Calculated results with some random noise added

compound & space group & system & functional & remark & result \\
\hline
ZB GaAs & - & Si on the As site beside Be on the Ga site & approximate HSE06 & - & binding energy (positive if they attract) (Be_Ga(-1) + Si_As(-1) → Be_Ga–Si_As(-2)) -0.79 eV \\
TiO2 & P42/mnm & vacancy-mediated La_Ti (V_Ti partner) [-5], rutile & approximate HSE06 & The guest and the vacancy have formal charges of one sign, so they may repel, and be kept together only by the definition & activation energy for migration (in all three dimensions) 1.84 eV \\
α-Al2O3 & R-3c & Mg replacing an Al atom next to a Zn atom occupying an Al site & approximate HSE06 & - & fixed-charge binding energy (q = 0) 0.57 eV \\
Ga2O3 & - & diffusing Co interstitials, q = +3, β-phase & approximate HSE06 & r2SCAN's barrier changed by -0.31 eV from the smaller supercell to the larger, so it may not be converged in the cell's size; At the highest saddle the closed shell isn't the lowest electronic state; If the spin changes on the way, to 4 unpaired electrons, the barrier in r2SCAN in the smaller cell could be as low as 1.05 eV; In r2SCAN, in the smaller cell, this record's own spin lies at only 0.96 eV at the highest saddle of the path with 4 unpaired electrons; If the spin changes on the way, to 2 unpaired electrons, the barrier in r2SCAN could be as low as 0.83 eV; If the spin changes on the way, to 2 unpaired electrons, the barrier in HSE06 could be as low as 0.78 eV; In r2SCAN, in the smaller cell, this record's own spin lies at only 0.80 eV at the highest saddle of the path with 2 unpaired electrons & kinetic barrier to long-range diffusion (along [0 1 0]) 2.14 eV \\
4H-SiC & - & Ge substituting for Si paired with Si replacing a C atom & approximate HSE06 & Ge_Si–Si_C(+1) can rearrange into a lower defect & energy lowering upon pairing, Ge_Si(0) + Si_C(+1) → Ge_Si–Si_C(+1) -0.25 eV \\
monoclinic HfO2 & - & substitutional Ta on the Hf site in the first coordination shell of a single C atom replacing O & approximate HSE06 & - & association energy for C_O(-2) + Ta_Hf(0) → C_O–Ta_Hf(-2) 0.53 eV \\
Hf0.5Zr0.5O2 in hafnia's polar orthorhombic form, with Hf and Zr in alternate (001) planes & - & substitutional Si on the Hf sublattice & approximate HSE06 & some electrons of Si_Hf(-2) may be the host's own & -1/-2 level, VBM-referenced 4.91 eV \\
c-In2O3 & - & complex of substitutional W on the In site and C substituting for O at nearest-neighbour separation & approximate HSE06 & C_O–W_In(+7) has rearranged away from the named sites; the host may rearrange around C_O–W_In(+7); C_O–W_In(+7) may not be converged; the host may rearrange around C_O(+4); a level of C_O–W_In may be missing & binding energy associated with C_O(+4) + W_In(+3) → C_O–W_In(+7) -3.89 eV \\
zinc-blende GaSb & - & first-neighbour pair formed by a vacant Sb site and an empty Ga lattice site & approximate HSE06 & - & energy of the 0/-2 transition above the valence band top -0.12 eV \\
monoclinic ZrO2 & P21/c & complex of one Ca atom in place of a host Zr atom and the Cl_O substitutional defect at nearest-neighbour separation & approximate HSE06 & the host may rearrange around Ca_Zr–Cl_O(+2); a lower state of Ca_Zr–Cl_O(+2) may be missing; the host may rearrange around Ca_Zr–Cl_O(+1) & energy of the +2/+1 transition above the valence band top 0.52 eV \\
zinc-blende GaP & - & complex of Mg substituting for Ga and one H atom in an interstitial position at nearest-neighbour separation & approximate HSE06 & - & binding energy of the neutral pair 2.42 eV \\
cubic Y2O3 & - & vacancy of O next to a vacancy of O & approximate HSE06 & - & transition level above valence band (0/-1) 5.3 eV \\